Estimates for ideal, clean interfaces

With surrogate r2SCAN+rVV10, we obtain for PmPo(100) (Fm-3m) grown on Ta(100) (Im-3m) an ideal work of separation of 2.4 J/m2.
Calculations on Pd7Se4(010) (P2_12_12) grown on Pt2Si3(0001) (P6_3/mmc) with surrogate r2SCAN+rVV10 yield an ideal work of separation of 2.5 J/m2.
Calculations on HoMg(100) (Pm-3m) grown on PtGe(001) (Pnma) with surrogate r2SCAN+rVV10 yield an ideal work of separation of 3.4 J/m2.
With surrogate r2SCAN+rVV10, we obtain for C2/m AlNbO4(20-1) on Pnma Mg2SiO4(100) an ideal work of separation of 0.9 J/m2.
With surrogate r2SCAN+rVV10, we obtain for Pd(111) (Fm-3m) grown on NaInSe2(11-20) (R-3m) (remark: this method failed a lab check: work of separation) an ideal work of separation of 1.7 J/m2.
Calculations on Ta4AlC3(0001) (P6_3/mmc) grown on Co2MnGe(110) (Fm-3m) with surrogate r2SCAN+rVV10 yield an ideal work of separation of 4.7 J/m2.
With surrogate r2SCAN+rVV10, we obtain for Ti5Si3(10-11) (P6_3/mcm) grown on TaS2(0001) (P6_3/mmc) an ideal work of separation of 2.6 J/m2.
With surrogate r2SCAN+rVV10, we obtain for In(101) (I4/mmm) grown on TmAu(100) (Pm-3m) an ideal work of separation of 2.2 J/m2.